Os$_{3}$Zr deposited on ZrO$_{2}$ by ML-r2SCAN meta-GGA (remark: a learned potential made the glass; this method failed a lab check) → effective gate work function φ$_{m}$,eff 4.09 eV
crystalline Zr$_{3}$WN$_{4}$ deposited on HfSiO$_{4}$ by ML-r2SCAN meta-GGA (remark: a learned potential made the glass; this method failed a lab check) → effective gate work function φ$_{m}$,eff 4.60 eV
Ru$_{3}$Nb deposited on HfO$_{2}$, with 4.5 interfacial O atoms per nm² by ML-r2SCAN meta-GGA (remark: a learned potential made the glass; this method failed a lab check) → effective gate work function φ$_{m}$,eff 4.57 eV
VSi on amorphous HfO2 by ML-r2SCAN meta-GGA (remark: a learned potential made the glass; this method failed a lab check) → effective gate work function φ$_{m}$,eff 4.02 eV
GaPt deposited on ZrO$_{2}$ by ML-r2SCAN meta-GGA (remark: a learned potential made the glass; this method failed a lab check) → effective gate work function φ$_{m}$,eff 4.20 eV
Sb3Ru on amorphous SiO2 by ML-r2SCAN meta-GGA (remark: a learned potential made the glass; this method failed a lab check) → effective gate work function φ$_{m}$,eff 4.50 eV
crystalline TaTc deposited on Al$_{2}$O$_{3}$, with 4.5 interfacial O atoms per nm² by ML-r2SCAN meta-GGA (remark: a learned potential made the glass; this method failed a lab check) → effective gate work function φ$_{m}$,eff 4.34 eV
crystalline AuMn deposited on SiO$_{2}$ by ML-r2SCAN meta-GGA (remark: a learned potential made the glass; this method failed a lab check) → effective gate work function φ$_{m}$,eff 4.57 eV
Co$_{3}$Y deposited on HfSiO$_{4}$ by ML-r2SCAN meta-GGA (remark: a learned potential made the glass; this method failed a lab check) → effective gate work function φ$_{m}$,eff 3.77 eV
MgTa deposited on ZrO$_{2}$ by ML-r2SCAN meta-GGA (remark: a learned potential made the glass; this method failed a lab check) → effective gate work function φ$_{m}$,eff 3.53 eV
HfRu deposited on SiO$_{2}$ by ML-r2SCAN meta-GGA (remark: a learned potential made the glass; this method failed a lab check) → effective gate work function φ$_{m}$,eff 3.81 eV
GaAl on amorphous ZrO2 by ML-r2SCAN meta-GGA (remark: a learned potential made the glass; this method failed a lab check) → effective gate work function φ$_{m}$,eff 3.74 eV